Estimates for ideal, clean interfaces

At the estimated r2SCAN+rVV10 level, orthorhombic PdSi(011)/rhombohedral RbLuSe2(0001) (remark: this method failed a lab check: work of separation) shows a work per unit area to separate the interface into two free surfaces of 0.4 J/m².

At the estimated r2SCAN+rVV10 level, R-3m Ti8C5(01-12) on I-4 ZnAl2Te4(100) (remark: this method failed a lab check: work of separation) shows a work per unit area to separate the interface into two free surfaces of 1.3 J/m².

At the estimated r2SCAN+rVV10 level, hexagonal ZrNi3(10-11)/cubic MgSe(100) (remark: this method failed a lab check: work of separation) shows a work per unit area to separate the interface into two free surfaces of 1.7 J/m².

At the estimated r2SCAN+rVV10 level, Fm-3m Cu(110) on P-4m2 AlGaAs2(100) [zincblende (110)] (remark: this method failed a lab check: work of separation) shows a work per unit area to separate the interface into two free surfaces of 1.7 J/m².